Surrogate-model predictions

At the ML-predicted r2SCAN+rVV10 level, the body-centered cubic Li(111)/tetragonal PbTiO$_3$(100) interface (remark: this method failed a lab check: work of separation) shows an ideal work of separation (W$_{sep}$) of 1.83 J m-2.